Neural-network predictions:

| crystal | symmetry | case | method | remark | result |
|---|---|---|---|---|---|
| ZnGa10O16 | R3m | - | ML-r²SCAN | - | formation enthalpy -2.05 eV atom⁻¹ |
| Ti4Si3As | R-3m | (01-18) surface | ML-RPBE | - | energy of nitrogen adsorption with the revised Perdew–Burke–Ernzerhof (RPBE) functional -0.93 eV |
| La₃YSe₆ | R3̄ | Se hopping between interstitial positions, ion charge: -2, path: the easiest | ML-r²SCAN on a learned potential's paths | - | migration energy ΔEm 0.62 eV |
| SrSi(TbO3)2 | Pnna | - | ML-HSE | 4f levels left out | estimated electronic band gap 6.01 eV |
| TiPtBi₂ | P6̄m2 | neutral vacancy on the Bi sublattice, Bi-rich growth conditions | ML-r²SCAN | - | formation energy E_f 0.99 eV |
| ZrSi on β-Ga2O3(100) | - | - | ML-r²SCAN | - | interfacial energy -1.94 J m⁻² |
| a-Si₀.₉₂La₀.₀₈O₀.₉₈N₀.₆₅₃ | - | - | ML-r²SCAN | a learned potential made the glass | form. energy -2.14 eV atom⁻¹ |
| amorphous Si77La16Al7 oxynitride with 50% N | - | - | ML-r²SCAN+rVV10 | a learned potential made the glass | mass density 3.56 g/cm^3 |
| (011)-oriented Ti₂Ni₃Bi₃ surface | Imm2 | - | an ML model of the study of adsorption in HSE06+D4 (starting from r²SCAN's structures) | - | energy of adsorption of chlorine from D4-corrected HSE06 -2.09 eV |
| ScO2H | R-3m | neutral Sc vacancy, Sc-rich | ML-r²SCAN+rVV10 | - | formation energy E_f 13.61 eV |
| ordered Cd₀.₂₅Zn₀.₇₅Se | P4̄3m | Li atom occupying a Zn lattice site, at the chemical potential limit most favorable to the defect | ML-r²SCAN with HSE06 band edges | further charges may be stable | defect formation energy with EF halfway between the VBM and CBM 0.05 eV |
| (001)-oriented Ag₄Cu₅O₁₀ surface | P2/m | - | ML-r²SCAN | - | work function Φ 6.05 eV |
| triclinic magnesium pyroborate | - | - | ML-r²SCAN | without LO-TO splitting | highest optical phonon frequency at Γ 1493 cm⁻¹ |
| RbNaGa2F8 | P-1 | - | ML-r²SCAN+rVV10 | - | mh* 15.4 m_0 |
| Hf₁₄AsPd₁₁ | P4/mmm | - | ML-PBEsol with spin–orbit coupling | - | room-temperature resistivity 53 μΩ-cm |
| spinel HgAl₂S₄ | - | N atom occupying a S lattice site | ML-r²SCAN with HSE06 band edges | further charges may be stable | ε(-/0) − Ev 0.43 eV |